Estimates for ideal, clean interfaces

| crystal | functional | remark | work of separation [J/m^2] |
|---|---|---|---|
| Co₂MnAl (111) on a MoSe₂ (0001) substrate | surrogate r²SCAN+rVV10 | this method failed a lab check: work of separation | 1.4 |
| Pd₂Si (10-10) on a K₂Se₃ (010) substrate | surrogate r²SCAN+rVV10 | this method failed a lab check: work of separation | 1.6 |
| Pm-3m AuZn(111) on P4/nmm TaMoN(001) | surrogate r²SCAN+rVV10 | - | 1.5 |
| Cu (100) on a BiTaO₄ (110) substrate | surrogate r²SCAN+rVV10 | this method failed a lab check: work of separation | 1.4 |
| Pm-3m YZn(110) on P4132 Mo3Al2C(110) | surrogate r²SCAN+rVV10 | - | 3.5 |
| P-3m1 La2O2Se(01-11) on Cmce KO(110) | surrogate r²SCAN+rVV10 | - | 0.7 |
| Ag(111) on B-ended MoB2(0001) (rhombohedral MoB2 structure) | surrogate r²SCAN+rVV10 | this method has passed no lab check, and failed one on pairs that react | 2.2 |
| Sn (100) on an AlSb (111)B substrate | surrogate r²SCAN+rVV10 | this method failed a lab check: work of separation | 1 |
| R-3m Bi2Te2Se(0001) on Pm-3m LaAlO3(110) | surrogate r²SCAN+rVV10 | - | 0.4 |
| MgTe₂ (100) on a SrSiO₃ (11-1) substrate | surrogate r²SCAN+rVV10 | - | 0.5 |
| Pmmn RuB2(100) on P-62m TaN(10-10) | surrogate r²SCAN+rVV10 | - | 3.8 |
| cubic TaN (100) on a TiIr₃ (100) substrate | surrogate r²SCAN+rVV10 | - | 4.6 |